Surrogate-model predictions

| Formula | Functional | Remark | Work of separation W_sep [J/m²] |
|---|---|---|---|
| Ag₂BaSnS₄(001) with a LaVO₄(001) overlayer | ML-r2SCAN+rVV10 | - | 0.71 |
| I41md NbAs(101) on I41/amd Sn(101) | ML-r2SCAN+rVV10 | - | 1.74 |
| Hf₃Si₂(110) with a Nb₅Te₄(100) overlayer | ML-r2SCAN+rVV10 | - | 2.72 |
| Ta(110) on ZnAl2O4(001) (spinel structure) | ML-r2SCAN+rVV10 | this method failed a lab check: a work of adhesion's change between two substrates | 1.74 |
| P63/mmc PtSn(10-10) on I4/mmm TiAl3(001) | ML-r2SCAN+rVV10 | - | 2.34 |
| YGe₃(010) with a MoP(101̄1) overlayer | ML-r2SCAN+rVV10 | - | 2.74 |
| CuRhO₂(112̄0) with a TiSe₂(0001) overlayer | ML-r2SCAN+rVV10 | this method failed a lab check: work of separation | 0.88 |
| FeSn(101̄0) with an IrSi(011) overlayer | ML-r2SCAN+rVV10 | - | 2.59 |